Rough figures, taken from calculations and perturbed at random

{"formula": "α-quartz SiO₂", "sg": "P3₂21", "case": "complex formed by Ge substituting for Si and N substituting for O (Ge(Si)–N(O))", "xc": "approximate HSE", "complex binding energy ((Ge(Si)-N(O))′ formed from Ge(Si)× + N(O)′, positive if bound) [eV]": 0.48}